# Neural-network predictions for materials that may not exist (not first-principles results)

formula, space group, case, theory, remark, result
(111) CaAl3 surface, #41, -, ML-r2SCAN meta-GGA, -, work function 3.63 eV
Ga2S3, Cc, Ga on S's site, ML-r2SCAN with HSE06 band edges, further charges may be stable, transition level above valence band (+1/0) 1.69 eV
amorphous Ge45Si21Se34, -, -, ML-r2SCAN meta-GGA, a learned potential made the glass, static dielectric constant 15.7
β-In0.25Ga1.75O3/β-Al1.25In0.5Ga0.25O3 on β-Ga2O3(001), -, -, an ML model of a dielectric-dependent hybrid + SOC, this method failed a lab check, hole barrier from the first layer into the second 0.13 eV
(010) Cu2ZnSiTeS3 surface, #8, -, ML-r2SCAN+rVV10, -, surface energy 0.64 J/m2
interface of InAlN (In fraction 0.0625) with AlGaN (Al fraction 0.8125) (substrate: Al0.1875Ga0.8125N(10−10)), -, -, ML-HSE06 + SOC, this method failed a lab check, electron barrier from the first layer into the second 0.05 eV
hafnium ditelluride–single-layer germanium selenide interface, -, -, ML-r2SCAN+rVV10, -, unrelaxed work of separation 0.31 J/m²
I-42d CuInSe2(110) on P-4m2 CdZnTe2(112) [zincblende (110)], -, -, ML-r2SCAN+rVV10, this method failed a lab check, work of separation 0.60 J/m²